Q: What does ML-r2SCAN on a learned potential's paths give for interstitial Os (Osᵢ) diffusion in tetragonal VOsIrZn (P4/nmm, no. 129) (path: the easiest)?
A: The E_m is 0.81 eV.

Task: estimate the ML-r2SCAN result for monoclinic Mg₂Lu₃N₄ (Cc, no. 9).
Answer: heat of formation -1.54 eV per atom

Task: estimate the ML-r2SCAN result for the (10-12) hexagonal CTi₃N₄ surface (P6₃/mmc, no. 194).
Answer: WF 3.90 eV

Task: estimate the ML-r2SCAN result for the a-SiO₂/rubidium oxide/a-HfO₂ heterostructure (remark: a learned potential made the glass; this method failed a lab check; the HfO2 is largely crystalline).
Answer: ΔV_th -2.192 V

Task: estimate the ML-r2SCAN result for orthorhombic MgPtZn₂ (Cmcm, no. 63).
Answer: plasma energy 6.11 eV

Task: estimate the ML-r2SCAN+rVV10 with HSE06 band edges result for I41md TaAs(001) on Pm-3m SrTiO3(110) (remark: this method failed a lab check).
Answer: electron injection barrier 0.09 eV

Q: What does ML-r2SCAN give for amorphous Sb30S55Te15 (remark: a learned potential made the glass)?
A: The static dielectric constant is 23.6.

Q: What does ML-r2SCAN give for the (110) cubic Mg₃Sc₂InSi₁₈Ir₁₃ surface (I-43m, no. 217)?
A: The WF is 4.49 eV.

Q: What does ML-r2SCAN give for a V₂H contact on InP(100)?
A: The interfacial energy is 0.20 J m⁻².

Task: estimate the ML-r2SCAN result for a HfNi₂Ga contact on InP(110).
Answer: interfacial energy 0.34 J m⁻²

Q: What does ML-HSE06 + spin-orbit coupling give for GaAs0.4375P0.4375Sb0.125/In0.25Ga0.75As on GaAs(110) (remark: this method failed a lab check)?
A: The VBO (GaAs₀.₄₃₇₅P₀.₄₃₇₅Sb₀.₁₂₅ relative to In₀.₂₅Ga₀.₇₅As) is -0.13 eV.

Q: What does an ML model of the study of adsorption in HSE06 (starting from r2SCAN+rVV10's structures) give for the (12-2) triclinic Cs₂BiGaGeSe₃ surface (P-1, no. 2)?
A: The energy of oxygen adsorption with the Heyd–Scuseria–Ernzerhof (HSE06) functional is 0.90 eV.

Task: estimate the ML-r2SCAN result for Si₄₄Zn₄₄Ti₁₂ glass (remark: a learned potential made the glass).
Answer: dens. 4.95 g cm⁻³

Task: estimate the ML-r2SCAN result for Pt as a dilute alloying solute in tetragonal Sn (elemental tin) (I4₁/amd, no. 141).
Answer: enthalpy of solution from the pure element -0.53 eV

Q: What does ML-HSE06 give for the (001) triclinic samarium orthoborate surface (from the bulk band edges) (remark: 4f levels left out)?
A: The ionization potential (IP) is 7.22 eV.

Q: What does ML-r2SCAN+rVV10 with HSE06 band edges give for P63/mmc Ti(10-10) on I-4 BAsO4(100) (remark: this method failed a lab check)?
A: The electron injection barrier is 1.65 eV.

Q: What does ML-r2SCAN+rVV10 give for Au(111) on a Ti-terminated Ti₅Si₃(10−11) substrate (remark: this method failed a lab check)?
A: The work of separation is 3.35 J m⁻².

Task: estimate the ML-r2SCAN+rVV10 result for tetragonal NbTe₄(100) on top of orthorhombic Cu₂GeTe₃(010) (remark: this method failed a lab check).
Answer: work of separation 0.35 J m⁻²

Task: estimate the ML-PBEsol result for Mn4Al2FeIr (P-62m).
Answer: bulk elastic modulus 195 GPa

Task: estimate the ML-r2SCAN+rVV10 with HSE06 band edges result for Sb(0001)/1L-WSSe (Se side down) (remark: this method failed a lab check).
Answer: electron injection barrier 0.78 eV

Task: estimate the ML-r2SCAN result for the (010) monoclinic Zr₈C₄N₃ surface (C2/m, no. 12).
Answer: specific surface energy 1.70 J m⁻²

Task: estimate the ML-r2SCAN+rVV10 result for amorphous Si78W12Al5Li5 oxide (remark: a learned potential made the glass).
Answer: modulus of elasticity 58 GPa

Task: estimate the ML-r2SCAN result for tetragonal Li₃FeN₂ (lithium nitridoferrate(III)) (I-42d, no. 122) (remark: without LO-TO splitting).
Answer: ω_max(Γ) 712 cm^-1

Q: What does ML-r2SCAN+rVV10 with HSE06 band edges give for Sn(100) on a SnO(001) substrate?
A: The electron injection barrier is -0.24 eV.

Q: What does ML-r2SCAN+rVV10 with HSE06 band edges give for tetragonal Y₂BiO₂(103)/orthorhombic LaInO₃(100) (remark: this method failed a lab check)?
A: The electron injection barrier is 1.06 eV.

Q: What does ML-r2SCAN give for tetragonal Hf₂FeNi (P4/mmm, no. 123)?
A: The orientation-averaged linear expansion coefficient α(300 K) is 8.7 ppm/°C.

Task: estimate the ML-r2SCAN result for orthorhombic Sr₂Y₂Zn₁₃Ga₄Rh (Amm2, no. 38).
Answer: predicted band gap 0.00 eV

Q: What does ML-r2SCAN give for trigonal InPtO₃ (P-31m, no. 162)?
A: The κ_L (avg., isotopically pure, 300 K, r2SCAN-BTE) is 21.7 W/mK.

Task: estimate the ML-r2SCAN result for BaGa on amorphous ZrO2 (remark: a learned potential made the glass).
Answer: unrelaxed interfacial separation energy per unit area 2.39 J m⁻²

Q: What does ML-r2SCAN+rVV10 give for trigonal Ag₃NbTe₂Se₂ (P3m1, no. 156) (T = 300 K)?
A: The isotope-pure lattice thermal conductivity (LTC) is 1.44 W/mK.

Task: estimate the ML-PBE0 result for ZnMgW2O8 (P-4n2).
Answer: predicted band gap 5.42 eV

Task: estimate the ML-HSE06 + spin-orbit coupling result for Si0.03125Ge0.96875/In0.125Al0.875As on GaAs(001) (remark: this method failed a lab check).
Answer: CBO (In₀.₁₂₅Al₀.₈₇₅As relative to Si₀.₀₃₁₂₅Ge₀.₉₆₈₇₅) 0.06 eV